Machine-learning estimates, not calculations

formula & method & remark & work of separation [J m-2] \\
\hline
D03 LaMg3(111)/cubic Ge(111) junction & ML-r²SCAN+rVV10 & this method failed a lab check: work of separation & 2.3 \\